At the ML-r2SCAN+rVV10 with HSE06 band edges level, W(110) on Sb2O3(100) (valentinite structure) shows an n-type Schottky barrier height of 1.2 eV.
At the ML-r2SCAN+rVV10 level, NSiY3 (P4/mbm, No. 127) shows a formation energy from the elements of -1.1 eV/atom.
According to ML-r²SCAN, CaMn2Ru (Ama2, No. 40) has a formation energy from the elements of 0.0 eV/atom.
At the ML-HSE06 level, Ag3F7Sn(0 1 0) surface (Cm, No. 8) (from the bulk band edges) shows an ionization energy of 8.0 eV.
According to ML-r²SCAN, Ta2V (P6222, No. 180) has a bulk modulus K of 195 GPa.
At the ML-r²SCAN level, CoIr2 (Immm, No. 71) shows a ρ(300 K) of 13 μΩ·cm.
According to ML-r2SCAN+rVV10, a-Ge0.22Te0.33S0.45 (remark: a learned potential made the glass) has a volumetric mass density of 3.9 g/cm³.
At the ML-r²SCAN level, CoGd2Hf (Cmcm, No. 63) shows a formation energy from the elements of 0.0 eV/atom.